1. cubic Ag3PSe4 [P-43n, #218], for T = 300 K: ML-r²SCAN+rVV10 isotopically pure κph 0.321 W m⁻¹ K⁻¹
2. monoclinic AuGaTeS [Cc, #9]: ML-r²SCAN+rVV10 Tr(κL)/3 of the isotopically pure material at room temperature (BTE, r2SCAN functional) 0.89 W m⁻¹ K⁻¹
3. monoclinic Ba5Ga6O14 [P21/c, #14]: ML-r2SCAN Tr(κL)/3 of the isotopically pure material at room temperature (BTE, r2SCAN functional) 1.35 W m⁻¹ K⁻¹
4. Na4Se3S [P3m1], at 300 K: ML-r2SCAN isotopically pure κph 1.07 W m⁻¹ K⁻¹
5. triclinic MgMn3TiO8 [P1, #1], for T = 300 K: ML-r²SCAN+U isotopically pure κph 9.1 W m⁻¹ K⁻¹
6. triclinic TbGd3O6 [P-1, #2], for T = 300 K: ML-r2SCAN isotopically pure κph 6.0 W m⁻¹ K⁻¹
7. triclinic Cr14O15 [P-1, #2], for T = 300 K: ML-r²SCAN+U isotopically pure κph 8.7 W m⁻¹ K⁻¹
8. InTe6Cl3 [R-3c]: ML-r²SCAN+rVV10 Tr(κL)/3 of the isotopically pure material at room temperature (BTE, r2SCAN functional) 0.68 W m⁻¹ K⁻¹
9. hexagonal Sr2SeS [P63/mmc, #194], for T = 300 K: ML-r²SCAN+rVV10 isotopically pure κph 6.7 W m⁻¹ K⁻¹
10. hexagonal RbNbSi3O9 [P-6c2, #188], for T = 300 K: ML-r2SCAN isotopically pure κph 2.14 W m⁻¹ K⁻¹
11. monoclinic BaNi(SO4)2 [C2/m, #12], for T = 300 K: ML-r²SCAN+U isotopically pure κph 1.45 W m⁻¹ K⁻¹
12. rhombohedral YbOF [R-3m, #166], for T = 300 K: ML-r²SCAN+rVV10 isotopically pure κph 9.4 W m⁻¹ K⁻¹
13. tetragonal BeTa2SiO8 [I-4m2, #119]: ML-r2SCAN Tr(κL)/3 of the isotopically pure material at room temperature (BTE, r2SCAN functional) 13.2 W m⁻¹ K⁻¹
14. cubic Lu3AsSe3 [I4132, #214]: ML-r²SCAN+rVV10 Tr(κL)/3 of the isotopically pure material at room temperature (BTE, r2SCAN functional) 4.0 W m⁻¹ K⁻¹
15. monoclinic ZnMgTe2 [P21, #4], for T = 300 K: ML-r²SCAN+rVV10 isotopically pure κph 6.0 W m⁻¹ K⁻¹
16. CaMg2Fe2N4 [Cm], at 300 K: ML-r2SCAN isotopically pure κph 6.9 W m⁻¹ K⁻¹
17. monoclinic Ag2Al2S3Se [C2, #5]: ML-r²SCAN+rVV10 Tr(κL)/3 of the isotopically pure material at room temperature (BTE, r2SCAN functional) 0.76 W m⁻¹ K⁻¹
18. rhombohedral LiYTeS [R3m, #160], for T = 300 K: ML-r²SCAN+rVV10 isotopically pure κph 2.78 W m⁻¹ K⁻¹
19. AlIrV2O8 [C2/m], at 300 K: ML-r²SCAN+U isotopically pure κph 15.3 W m⁻¹ K⁻¹
20. orthorhombic BaHgS2 [Pmc21, #26], for T = 300 K: ML-r²SCAN+rVV10 isotopically pure κph 1.09 W m⁻¹ K⁻¹
21. In2MgO4 [I4/mmm], temperature: 300: ML-r2SCAN Tr(κL)/3 of the isotopically pure material at room temperature (BTE, r2SCAN functional) 14.7 W m⁻¹ K⁻¹
22. orthorhombic Ca5Sc6GeO16 [Pnnm, #58], for T = 300 K: ML-r2SCAN isotopically pure κph 3.7 W m⁻¹ K⁻¹
23. tetragonal IrGa3Sn2Te2 [P-4m2, #115]: ML-r²SCAN+rVV10 Tr(κL)/3 of the isotopically pure material at room temperature (BTE, r2SCAN functional) 7.9 W m⁻¹ K⁻¹
24. monoclinic Ba9V3CrPb3O19 [Pm, #6], for T = 300 K: ML-r²SCAN+U isotopically pure κph 1.23 W m⁻¹ K⁻¹